Surrogate-model predictions

| formula | theory | remark | result |
|---|---|---|---|
| Pm3̄m Ba₃SnO(110)/Fm3̄m Mg₂Si(110) | ML-predicted r2SCAN+rVV10 | this method failed a lab check: work of separation | separation work 0.8 J/m^2 |
| Fd3̄m Ag₂MoO₄(110)/P4̄m2 HgCdTe₂(100) [zincblende (110)] | ML-predicted r2SCAN+rVV10 | - | separation work 0.66 J/m^2 |
| P3̄1c Ti₆O(0001)/Fm3̄m HoTe(100) | ML-predicted r2SCAN+rVV10 | - | separation work 2.21 J/m^2 |
| P2₁3 PdGa(100)/Cmcm CaSO₄(010) | ML-predicted r2SCAN+rVV10 | this method failed a lab check: work of separation | separation work 0.37 J/m^2 |
| P2₁/c MoO₂(100)/P6̄m2 NbN(101̄0) | ML-predicted r2SCAN+rVV10 | - | separation work 1.71 J/m^2 |
| Cmce CoGe₂(110)/R3̄m PdCoO₂(011̄2) | ML-predicted r2SCAN+rVV10 | - | separation work 2.43 J/m^2 |
| P63/mmc Mg(0001) on I-42d CuGaSe2(101) | ML-predicted r2SCAN+rVV10 | this method failed a lab check: work of separation | separation work 0.94 J/m^2 |
| Ibam V₆Si₅(010)/P3̄m1 Ta₂C(011̄1) | ML-predicted r2SCAN+rVV10 | - | separation work 4.17 J/m^2 |
| Pm3̄m Cu₃Au(111)/Pm3̄m YbHg(110) | ML-predicted r2SCAN+rVV10 | - | separation work 2.46 J/m^2 |
| anti-CdI2-structured Ta₂C(011̄2)–La(111) interface | ML-predicted r2SCAN+rVV10 | this method has passed no lab check, and failed one on pairs that react | ideal work of separation (W_sep) 3 J/m^2 |
| I4/mcm W₂B(101)/I4/mmm Hf₃Te₂(001) | ML-predicted r2SCAN+rVV10 | - | separation work 1.38 J/m^2 |
| Fm-3m ScB12(111) on R-3c LaAlO3(0001) | ML-predicted r2SCAN+rVV10 | this method failed a lab check: work of separation | separation work 1.72 J/m^2 |
| Zr(0001) on O-ended PtCoO2(01−11) (delafossite structure) | ML-predicted r2SCAN+rVV10 | this method has passed no lab check, and failed one on pairs that react | ideal work of separation (W_sep) 4.93 J/m^2 |
| P63/mmc Lu(0001) on Fm-3m PtIn2(111) | ML-predicted r2SCAN+rVV10 | - | separation work 2.55 J/m^2 |
| P3̄m1 PtSe₂(0001)/I4/mmm NbGa₃(001) | ML-predicted r2SCAN+rVV10 | - | separation work 1.18 J/m^2 |
| Pmmn Ag₃Sn(001)/P2₁/c Bi₂O₃(010) | ML-predicted r2SCAN+rVV10 | this method failed a lab check: work of separation | separation work 0.49 J/m^2 |
| scheelite-structured CaWO₄(112)–Ce(001) interface | ML-predicted r2SCAN+rVV10 | this method failed a lab check: a work of adhesion's change between two substrates | ideal work of separation (W_sep) 1.5 J/m^2 |
| Pm3̄m Ni₃Si(110)/Immm Sr₂PdO₃(001) | ML-predicted r2SCAN+rVV10 | this method failed a lab check: work of separation | separation work 1.9 J/m^2 |
| R32 Ni3Se2(01-12) on I-42d ZnSnAs2(101) | ML-predicted r2SCAN+rVV10 | this method failed a lab check: work of separation | separation work 0.71 J/m^2 |
| P4/mmm NbIr(101)/P4/mmm Sr₂Nb₅O₉(001) | ML-predicted r2SCAN+rVV10 | - | separation work 2.38 J/m^2 |
| Pm3̄m NdZn(100)/Fm3̄m ThN(100) | ML-predicted r2SCAN+rVV10 | - | separation work 2.58 J/m^2 |
| Pm-3m NiAl(110) on Fm-3m AgBr(110) | ML-predicted r2SCAN+rVV10 | this method failed a lab check: work of separation | separation work 1.25 J/m^2 |
| CuPd(110) on LaGaO3(120) (orthorhombic perovskite structure) | ML-predicted r2SCAN+rVV10 | this method failed a lab check: a work of adhesion's change between two substrates | ideal work of separation (W_sep) 1.37 J/m^2 |
| P3₁21 Se(101̄0)/R3̄m RbHoSe₂(101̄1) | ML-predicted r2SCAN+rVV10 | - | separation work 0.36 J/m^2 |